Machine-learning estimates, not calculations

crystal	functional	remark	result
CsCl-type TiRe(100) deposited on hexagonal Ti(101̄0)	estimated r²SCAN+rVV10	-	interface separation energy 6.34 J/m²
tetragonal TaP(001) deposited on trigonal CaI₂(0001)	estimated r²SCAN+rVV10	this method failed a lab check: work of separation	interface separation energy 0.47 J/m²
cubic FeCo(110) deposited on tetragonal CuAlSe₂(110)	estimated r²SCAN+rVV10	this method failed a lab check: work of separation	interface separation energy 1.66 J/m²
MAX-phase Ti₂GaN(0001) deposited on rhombohedral ZnSnO₃(112̄0)	estimated r²SCAN+rVV10	this method failed a lab check: work of separation	interface separation energy 4.86 J/m²
tetragonal GeO₂(101) deposited on orthorhombic YAlO₃(110)	estimated r²SCAN+rVV10	-	interface separation energy 2.08 J/m²
tetragonal CuAlS₂(101) deposited on polar orthorhombic ZrO₂(210)	estimated r²SCAN+rVV10	-	interface separation energy 1.27 J/m²
P63/mmc Ti2InN(0001) on R-3m KPrS2(0001)	estimated r²SCAN+rVV10	this method failed a lab check: work of separation	interface separation energy 0.52 J/m²
cubic LaNi₂(111) deposited on cubic C(110)	estimated r²SCAN+rVV10	this method failed a lab check: work of separation	interface separation energy 3.48 J/m²
orthorhombic perovskite GdGaO₃(100) deposited on orthorhombic perovskite NaMgF₃(001)	estimated r²SCAN+rVV10	-	interface separation energy 2.15 J/m²
orthorhombic CuTe(001) deposited on tetragonal Pd₄S(001)	estimated r²SCAN+rVV10	-	interface separation energy 1.63 J/m²
Pt(001)/HfC(001)	estimated r²SCAN+rVV10	this method has passed no lab check, and failed one on pairs that react	work of interfacial separation per unit area 3.96 J/m²
β-Li₃Sb(100) deposited on cubic NaBr(100)	estimated r²SCAN+rVV10	-	interface separation energy 0.43 J/m²
orthorhombic CrB(010) deposited on cubic LuPd(100)	estimated r²SCAN+rVV10	-	interface separation energy 3.97 J/m²
orthorhombic Nb₅B₆(010) deposited on body-centered cubic Na(110)	estimated r²SCAN+rVV10	-	interface separation energy 1.34 J/m²
I4/m Ti5Te4(110) on C2/c Nb2O5(100)	estimated r²SCAN+rVV10	this method failed a lab check: work of separation	interface separation energy 0.8 J/m²
cubic LaPb₃(100) deposited on full-Heusler Co₂MnGe(100)	estimated r²SCAN+rVV10	-	interface separation energy 2.68 J/m²